# Values estimated by a neural network for real and hypothetical materials

compound, symmetry, functional, elastic constant C66 [GPa]
intermetallic La2Ir2Sn, C2/c, ML-r²SCAN, 32.3
intermetallic Y2V, Cmcm, ML-r²SCAN, 27.5
magnesium nickel silicide (Mg4Ni2Si3), C2/m, ML-r²SCAN, 48.9
intermetallic MnAl6GaPt8, Fmmm, ML-r²SCAN, 70.9
Ba2CaBiO, P4/mmm, ML-r2SCAN+rVV10, 31.1
Te22H24Br6O12Zn2, P-1, ML-r2SCAN+rVV10, 9.0
intermetallic Fe4AgPd3, P4mm, ML-r²SCAN, 36.8
chromium tantalum molybdenum oxide (CrTaMoO6), C2/c, ML-r2SCAN+U, 123.7
lutetium vanadium oxide (Lu8V3O8), C2/m, ML-r²SCAN, 92.3
intermetallic Ta3Ti8Nb2Pt15, Cmmm, ML-r²SCAN, 100.9
intermetallic Sc4MgCu5, P4/mmm, ML-r²SCAN, 56.1
Bi10H10N4, P-1, ML-r2SCAN+rVV10, 10.3
strontium calcium magnesium germanide (SrCa7Mg16Ge16), I4/mmm, ML-r²SCAN, 36.8
SnNaAsS4, Imma, ML-r²SCAN, 13.8
intermetallic Ba3Ag3In8, Immm, ML-r²SCAN, 29.3
intermetallic YCu4Zr4, P42/nmc, ML-r²SCAN, 41.0